In0.0625Al0.4375Ga0.5N/Al0.75Ga0.25N heterojunction on a (0001) In0.25Al0.125Ga0.625N substrate
functional: ML-HSE06 + SOC
remark: this method failed a lab check
conduction band offset (Al0.75Ga0.25N relative to In0.0625Al0.4375Ga0.5N): 0.51 eV

MgAu2S2 in I41/a
functional: ML-r2SCAN+rVV10
enthalpy of formation: -0.59 eV/atom

amorphous tellurium-selenium (92 at.% Te and 8 at.% Se)
functional: ML-r2SCAN with HSE06's shift
remark: a learned potential made the glass; this method failed a lab check
predicted optical gap E_opt from Tauc extrapolation: 0.48 eV

LuMoO4Br(1 3 2) in P-1
functional: ML-r2SCAN+rVV10
E_vac − E_VBM: 7.41 eV

Ba2MnNbReNi2O11 in Fm-3m
functional: ML-r2SCAN+U
me*: 3.1 m0

Y3BO3N2 in P-6m2
functional: ML-r²SCAN
G: 54 GPa

BaAl4H18C18O8 in C2/c
functional: ML-r²SCAN
bulk modulus B0: 24.1 GPa

Bi(0001) on BeAl2O4(100) (olivine structure)
functional: ML-r2SCAN+rVV10 with HSE06 band edges
n-type Schottky barrier: 5.26 eV